Machine-learning estimates (not calculations):

compound, space group, method, result
Cs2TlYCl6, P21/c, ML-r2SCAN+rVV10, m_h* 1.28 m₀
Os(0001)/MgSiN2(100) stack, -, ML-r2SCAN+rVV10 with HSE06 band edges, barrier height Φ_Bn 3.30 eV
CaP2Sb2, P2_1/c, ML-r2SCAN, m_h* 0.44 m₀
GaInK2Te4, P4_2/mcm, ML-r2SCAN+rVV10, bulk modulus B 22.9 GPa